Crystal & Space group & System & Theory & Remark & Result \\
\hline
Sr4MgIn & P4212 & - & ML-DFT-r2SCAN & - & plasma frequency 2.1 eV \\
ReMnB$_{4}$ & Pmmn & - & ML-DFT-r2SCAN & - & formation energy -0.3 eV/atom \\
RhAs2 & I4122 & temperature: 300 & ML-r²SCAN+rVV10 & - & mean lattice thermal conductivity with one isotope of each element at 300 K by the Boltzmann equation in r2SCAN 20 W/(m K) \\
nickel(II) titanate & F222 & (100) face & ML-r²SCAN+U & - & surface energy 1.1 J/m2 \\
interface of Pb$_{0.5}$Sr$_{0.5}$ZrO$_{3}$ with LaLuO$_{3}$, pseudomorphic on LaScO$_{3}$(001) & - & - & an ML model of a dielectric-dependent hybrid + spin-orbit coupling & this method failed a lab check & electron barrier from the first layer into the second 2.1 eV \\
amorphous Y35Si34Sr31 oxide & - & - & ML-DFT-HSE06 & a learned potential made the glass & estimated gap with tail states 5.2 eV \\
GaN(000$\bar{1}$)/ScGa interface & - & - & ML-DFT-r2SCAN & - & interface energy -0.1 J/m² \\
Sr$_{3}$AlSb$_{3}$ & Cmce & - & ML-DFT-r2SCAN & - & electronic permittivity by r2SCAN 9 \\
potassium ditungstate & I4$_{1}$/a & - & ML-DFT-r2SCAN & without LO-TO splitting & highest zone-center phonon 983 cm-1 \\
Cs$_{2}$Li$_{2}$SiO$_{4}$ & P$\bar{1}$ & (121) face, from the bulk band edges & ML-DFT-HSE06 & - & ionization potential 4.5 eV \\
YCu$_{2}$AlSi & I4mm & - & ML-DFT-r2SCAN & - & plasma frequency 5.9 eV \\
a-Sb$_{42}$S$_{58}$ (at.%) & - & - & ML-r²SCAN+rVV10 & a learned potential made the glass & Young's modulus 19 GPa \\
Li2BaSiS4 & I-42m & neutral S vacancy, S-rich & ML-r²SCAN+D4 & - & formation energy 3.5 eV \\
CsGaSb₄ & C2, No. 5 & temperature: 300 & ML-r²SCAN+rVV10 & - & mean lattice thermal conductivity with one isotope of each element at 300 K by the Boltzmann equation in r2SCAN 1.0 W/(m K) \\
CsSb(PO$_{4}$)$_{2}$ & P$\bar{3}$ & vanadium-on-Sb substitution & ML-r²SCAN with HSE06 band edges & further charges may be stable & transition level above valence band (0/-1) 3.2 eV \\
amorphous Ge27As8Se65 & - & - & ML-r²SCAN+rVV10 & a learned potential made the glass & formation energy -0.2 eV/atom \\
rhodium diphosphide & P2$_{1}$/c & Se$_\text{P}$ & ML-r²SCAN with HSE06 band edges & further charges may be stable & transition level above valence band (+1/0) 0.8 eV \\
Mg$_{3}$RuO$_{5}$ & C2/c & - & ML-DFT-r2SCAN & - & estimated band gap 0.3 eV \\
Sr$_{3}$Sm$_{2}$Al$_{5}$Ge$_{7}$Ru$_{5}$ & Cmc2$_{1}$ & - & ML-DFT-r2SCAN & - & shear modulus 57 GPa \\
TbBi3 & Pm-3m & - & ML-DFT-r2SCAN & - & shear modulus 10 GPa \\
Ru$_{5}$Ta & P$\bar{6}$2m & - & ML-DFT-r2SCAN & - & estimated band gap 0.0 eV \\
Rb$_{8}$Li$_{8}$LaNp$_{3}$Te$_{12}$S$_{4}$ & C2/m & - & ML-DFT-HSE06 & - & estimated band gap 1.5 eV \\
amorphous SiO$_{2}$/HfO$_{2}$ with a mixed-oxide dipole layer (75% B, 25% Ta) & - & - & ML-DFT-r2SCAN & a learned potential made the glass; this method failed a lab check; the HfO2 is largely crystalline & threshold shift -0.22 V \\
KAl$_{5}$Te$_{6}$S & P1 & - & ML-r²SCAN+rVV10 & - & estimated band gap 2.2 eV \\